# Machine-learning estimates (not calculations)

Task: estimate the ML-r2SCAN result for Rb2Ce(PO4)2 (space group No. 12).
Answer: single-crystal elastic constant C11 91 GPa

Q: What does ML-r2SCAN+rVV10 give for Y4BeAg4Hg3Te12 (space group C2221)?
A: The average volume per atom is 29.8 Å^3/atom.

Q: What does ML-r2SCAN+U give for CsCaHfF7 (space group No. 63) (at 300 K)?
A: The wave-like tunneling share of κL in percent is 31.5.

Q: What does ML-r2SCAN shifted to the HSE06 gap + SOC give for CsTlBi2Cl8 (space group R-3)?
A: The Δn(589 nm) is 0.033.

Q: What does ML-r2SCAN give for Y3CTe2 (space group No. 71)?
A: The Ranganathan–Ostoja-Starzewski anisotropy index is 0.38.

Q: What does ML-r2SCAN give for LiLaGe (space group No. 189)?
A: The imaginary part of the interband dielectric function at 3 eV is 13.3.

Task: estimate the ML-r2SCAN result for TlLu7Ta8O32 (space group No. 5).
Answer: conduction-band density-of-states effective mass 3.2 m_e

Task: estimate the ML-r2SCAN result for K2Ca2NpO6 (space group No. 12).
Answer: saturation magnetic polarisation Js 0.069 T

Task: estimate the ML-r2SCAN result for C15H17IO3 (space group No. 2) (at 300 K).
Answer: thermal diffusivity of the lattice 0.75 mm²/s

Task: estimate the ML-r2SCAN result for HfTiAsPd2Au5 (space group No. 139).
Answer: lowest bare plasma energy over all polarisations 2.72 eV

Task: estimate the ML-r2SCAN + SOC result for BaMg14Al4Zn2O23 (space group No. 44).
Answer: spin splitting ΔCB 0.0 meV

Q: What does ML-r2SCAN give for Nb6PtCu (space group Pm-3)?
A: The Debye characteristic temperature from the first moment of the phonon spectrum is 293 K.

Q: What does ML-r2SCAN+rVV10 give for GaAg2ZnTe4 (space group No. 121)?
A: The mass density is 6.00 g cm⁻³.

Task: estimate the ML-r2SCAN+rVV10 result for Cu2AlGaTe2Se2 (space group Ima2).
Answer: mean phonon frequency 156 1/cm

Task: estimate the ML-r2SCAN+rVV10 result for Ag2MgSnS4 (space group No. 6).
Answer: reflectivity for light of wavelength 450 nm 22.5 %

Task: estimate the ML-r2SCAN+rVV10 result for RbSm2AuS4 (space group No. 166) (remark: 4f levels left out).
Answer: dE_g/dP -56 meV/GPa

Q: What does ML-r2SCAN give for TbRe2FeC (space group No. 63)?
A: The mass density is 13.4 g cm⁻³.

Q: What does ML-r2SCAN give for Sm2CdGe2 (space group P4/mbm)?
A: The L* is 75.5.

Q: What does ML-r2SCAN give for Rb3PbCl5 (space group No. 62)?
A: The r²SCAN energy gap without spin-orbit interaction is 4.72 eV.

Task: estimate the ML-r2SCAN result for AgAu2TiF8 (space group No. 2).
Answer: θ_Debye 181 K

Task: estimate the ML-r2SCAN+U result for SrLaO(OH)Se (space group R-3m).
Answer: ionic dielectric constant ε_ion 10.9

Q: What does ML-r2SCAN give for Y3Pt3AlGa2 (space group Amm2)?
A: The single-crystal elastic constant C66 is 58.6 GPa.

Q: What does ML-r2SCAN give for CaLaRhAg (space group No. 38)?
A: The reflectivity for light of wavelength 550 nm is 53.3 %.

Q: What does ML-r2SCAN give for Sr2PbF8 (space group Cm)?
A: The cohesive energy including spin-orbit coupling is 4.36 eV per atom.

Task: estimate the ML-r2SCAN+rVV10 result for BaLa6Er4P10 (space group Immm).
Answer: lowest plasmon frequency 1.7 eV

Q: What does ML-r2SCAN give for Ge2HfZn4Sr (space group No. 123)?
A: The imaginary part of the interband dielectric function at 1 eV is 22.3.

Q: What does ML-r2SCAN+rVV10 give for CsNaGeO2S (space group C2/m)?
A: The estimated smallest direct gap is 3.57 eV.

Q: What does ML-r2SCAN+rVV10 give for strontium hydride iodide (space group No. 129)?
A: The cohesive energy is 3.29 eV per atom.

Task: estimate the ML-r2SCAN result for La8CuPt2 (space group No. 12).
Answer: L* 84.9

Task: estimate the ML-r2SCAN result for SrPtTeO6 (space group No. 163).
Answer: ΔE to next CB 0.00 eV

Q: What does ML-r2SCAN give for Sc3CuO (space group Cmcm)?
A: The imaginary part of the interband dielectric function at 3 eV is 6.62.